Properties predicted by machine learning for real and hypothetical materials.

[ML-r2SCAN+rVV10] TaAg2KS4 (P-1): formation energy = -0.85 eV per atom